Estimated by a model fitted to DFT

2H-WSe2 in P63/mmc, nearest-neighbour pair of one Ta atom in place of a host W atom and substitutional K on the W site by ML-HSE06 -> complex binding energy, K_W(-2) + Ta_W(-1) → K_W–Ta_W(-3) -0.47 eV
beta-Si3N4 in P63/m, Ga_Si substitutional defect as a nearest neighbour of one N atom in place of a host Si atom by surrogate HSE06 -> binding energy of the pair in charge state -3 -0.67 eV
HfZrO4 in Pc, gallium atom occupying a hafnium site next to interstitial hydrogen, an ordered alloy by ML-estimated HSE06 -> charge-conserving binding energy for Ga_Hf(-1) + H_i(+1) → Ga_Hf–H_i(0) 0.61 eV
monoclinic HfO2, single I atom replacing O directly beside the Hf monovacancy by surrogate HSE06 -> binding energy (positive if they attract) (I_O(+4) + v_Hf(+1) → I_O–v_Hf(+5)) 6.6 eV
zinc-blende GaAs in F-43m, Be occupying one Ga site and one B atom in place of a host Ga atom on neighbouring sites by ML-estimated HSE06 -> binding energy when E_F lies at the valence band's top -0.07 eV
diamond cubic Si in Fd-3m, substitutional Cl on the Si site next to Co at an interstitial site by surrogate HSE06 -> binding energy, neutral complex from neutral partners 1.33 eV
wurtzite AlN, N monovacancy and Ga at a site normally held by N side by side by ML-HSE06 -> charge-neutral pair binding energy 2.33 eV
cuprite Cu2O, nearest-neighbor pair of a Fe_i interstitial and an extra, interstitial Co atom by ML-HSE06 -> binding energy (attraction positive) for Co_i(0) + Fe_i(+1) → Co_i–Fe_i(+1) 0.53 eV
diamond, B_C-V_C pair by ML-estimated HSE06 -> binding energy (Fermi level at mid-gap) 1.92 eV
zinc-blende GaSb in F-43m, W on Ga's site next to Y on Ga's site by estimated HSE06 -> charge-neutral pair binding energy 0.11 eV
diamond-cubic Ge, antimony atom occupying a germanium site paired with selenium replacing a germanium atom by ML-HSE06 -> binding energy (positive if they attract) (Sb_Ge(+1) + Se_Ge(+2) + e⁻ → Sb_Ge–Se_Ge(+2)) -0.16 eV
zinc-blende AlAs, N-on-As substitution adjacent to the Mg-on-Al substitution by surrogate HSE06 -> binding energy for all-neutral constituents 0.71 eV